The numbers that follow are not calculations or measurements: all are machine-learned estimates of what the specified method would give. Some random noise has been added.

Note on C substituting for S with the Se-on-S substitution as its nearest neighbour in ZnS: neutral-pair binding energy (positive when the pair is more stable than its separate neutral parts) with surrogate HSE06 is 0.4 eV.
Our surrogate HSE06 estimate of the pair binding energy (energy of the isolated neutral defects minus that of the neutral pair) for Bi at a site normally held by La next to substitutional Be on the Al site in LaAlO3 is about 4.2 eV.
Going by surrogate HSE06, the binding energy (energy released when two neutral defects form a neutral pair) for the nearest-neighbour pair of Bi occupying one B site and an interstitial N atom in zinc-blende BAs should be 1.5 eV.
Using surrogate HSE06, we find that the binding energy (neutral pair relative to its separate neutral parts, positive if bound) for a vacancy on the Sc sublattice adjacent to a single O vacancy in bixbyite Sc2O3 is 6.2 eV.
